# Estimates from a network trained on simulations for possibly hypothetical materials (not calculations)

K2S3(100) on top of Ru(0001) / ML-r2SCAN+rVV10 (remark: this method failed a lab check) / work of separation: 2.25 J/m²